Surrogate-model predictions

ML-r2SCAN+rVV10 predicts that Pnma SrGd2O4(001) on Fd-3m Lu2Sn2O7(110) has a separation work of 1.64 J m-2.

ML-r2SCAN+rVV10 predicts that I-42d CuInTe2(110) on Fm-3m SnF3(110) has a separation work of 0.42 J m-2.

ML-r2SCAN+rVV10 gives tetragonal TaO₂(110) on tetragonal NbRu(110) a separation work of 2.82 J m-2.

ML-r2SCAN+rVV10 gives B2 SmRh(111) on tetragonal Mo₂N(001) a separation work of 3.23 J m-2.

ML-r2SCAN+rVV10 gives monoclinic Co₂Al₉(101) on trigonal SrMg₂Sb₂(0001) (remark: this method failed a lab check: work of separation) a separation work of 1.38 J m-2.

ML-r2SCAN+rVV10 predicts that spinel MgSc₂S₄(110) on monoclinic Cu₂GeS₃(010) has a separation work of 0.73 J m-2.

ML-r2SCAN+rVV10 gives cubic Co₂MnSi(111) on cubic LaNi₂(111) a separation work of 3.16 J m-2.

ML-r2SCAN+rVV10 predicts that hexagonal CuAlO₂(101̄0) on tetragonal BaTiO₃(100) has a separation work of 1.03 J m-2.

ML-r2SCAN+rVV10 predicts that P63/mmc Tb(10-10) on P63/mmc SrIn2P2(0001) (remark: this method failed a lab check: work of separation) has a separation work of 2.22 J m-2.

ML-r2SCAN+rVV10 predicts that tetragonal WB(112) on cubic LuMg(110) has a separation work of 3.42 J m-2.

ML-r2SCAN+rVV10 gives hexagonal Ti₂AlC(0001) on trigonal La₂O₂S(0001) (remark: this method failed a lab check: work of separation) a separation work of 2 J m-2.

ML-r2SCAN+rVV10 predicts that cubic AgBr(111) on cubic Ge(111) has a separation work of 0.83 J m-2.